Machine-learning estimates, not calculations

At the surrogate r²SCAN+rVV10 level, the ZrPtGe (100)/CoB (210) interface shows a W_sep of 4.18 J m⁻².
At the surrogate r²SCAN+rVV10 level, the Ti5Si4 (001)/NbIr3 (111) interface shows a W_sep of 4.3 J m⁻².
According to surrogate r²SCAN+rVV10, the ScAl3 (100)/Fe (110) interface has a W_sep of 3.84 J m⁻².
At the surrogate r²SCAN+rVV10 level, the Ca2Ge (011)/BeSe (110) interface shows a W_sep of 0.84 J m⁻².
According to surrogate r²SCAN+rVV10, P63/mmc Sc2O2S(0001) on Fd-3m C(110) has a W_sep of 1.41 J m⁻².
At the surrogate r²SCAN+rVV10 level, the NiSi (111)/Sn (101) interface shows a W_sep of 2.22 J m⁻².
At the surrogate r²SCAN+rVV10 level, the ZrH2 (112)/CaMg2Bi2 (10-11) interface (remark: this method failed a lab check: work of separation) shows a W_sep of 1.25 J m⁻².
According to surrogate r²SCAN+rVV10, the YPd3 (100)/OsP2 (101) interface (remark: this method failed a lab check: work of separation) has a W_sep of 3.44 J m⁻².
At the surrogate r²SCAN+rVV10 level, the ZrN (100)/Zr2Ni (211) interface shows a W_sep of 2.99 J m⁻².
At the surrogate r²SCAN+rVV10 level, P63/mcm Mn5Ge3(10-10) on Im-3m Mo(110) shows a W_sep of 3.73 J m⁻².
At the surrogate r²SCAN+rVV10 level, the Ta5Ge3 (110)/Ta5Si3 (101) interface shows a W_sep of 4.51 J m⁻².
According to surrogate r²SCAN+rVV10, the Nb (110)/PtSb (10-10) interface has a W_sep of 2.97 J m⁻².
According to surrogate r²SCAN+rVV10, the MgAg (100)/VN (100) interface has a W_sep of 1.51 J m⁻².
At the surrogate r²SCAN+rVV10 level, Im-3m Fe(110) on Pbcn Mo2C(010) shows a W_sep of 4.56 J m⁻².
According to surrogate r²SCAN+rVV10, the Cu3Au (100)/LaPb3 (100) interface has a W_sep of 2.12 J m⁻².
According to surrogate r²SCAN+rVV10, the CrB4 (001)/Be (10-11) interface has a W_sep of 3.84 J m⁻².
At the surrogate r²SCAN+rVV10 level, the Ho (0001)/YGa2 (0001) interface shows a W_sep of 2.92 J m⁻².
According to surrogate r²SCAN+rVV10, the Ru5Si3 (110)/RuB2 (110) interface has a W_sep of 4.49 J m⁻².
According to surrogate r²SCAN+rVV10, the NiAl (111)/YGe3 (001) interface has a W_sep of 3.09 J m⁻².
At the surrogate r²SCAN+rVV10 level, the Cr2AlC (10-10)/LaGa2 (0001) interface shows a W_sep of 1.94 J m⁻².
According to surrogate r²SCAN+rVV10, the Be (0001)/BaTe3 (001) interface (remark: this method failed a lab check: work of separation) has a W_sep of 0.63 J m⁻².
At the surrogate r²SCAN+rVV10 level, Cmcm ScSi(010) on I-42d MgGeAs2(100) (remark: this method failed a lab check: work of separation) shows a W_sep of 1.79 J m⁻².
At the surrogate r²SCAN+rVV10 level, the BaAgP (0001)/Pr2O2Te (101) interface shows a W_sep of 0.92 J m⁻².
According to surrogate r²SCAN+rVV10, the Nb3Si2 (100)/Al2TiO5 (011) interface (remark: this method failed a lab check: work of separation) has a W_sep of 1.71 J m⁻².
According to surrogate r²SCAN+rVV10, La (001) on NiGe (011) (MnP structure) (remark: this method has passed no lab check, and failed one on pairs that react) has a W_sep of 2.79 J m⁻².
At the surrogate r²SCAN+rVV10 level, the Pd (111)/Rb2Se (111) interface (remark: this method failed a lab check: work of separation) shows a W_sep of 0.93 J m⁻².
According to surrogate r²SCAN+rVV10, Pm-3m HoHg(100) on I41md NbP(001) has a W_sep of 3.46 J m⁻².
According to surrogate r²SCAN+rVV10, the RhTe (10-10)/YB2 (11-20) interface has a W_sep of 2.33 J m⁻².
At the surrogate r²SCAN+rVV10 level, the TiRu (110)/Ti3Ge (110) interface shows a W_sep of 3.76 J m⁻².
At the surrogate r²SCAN+rVV10 level, the ZrTe5 (010)/LaBr3 (10-10) interface (remark: this method failed a lab check: work of separation) shows a W_sep of 0.21 J m⁻².
At the surrogate r²SCAN+rVV10 level, the PtSb (10-11)/LiO (10-10) interface (remark: this method failed a lab check: work of separation) shows a W_sep of 0.63 J m⁻².
According to surrogate r²SCAN+rVV10, the Ni (100)/Pt (111) interface has a W_sep of 4.87 J m⁻².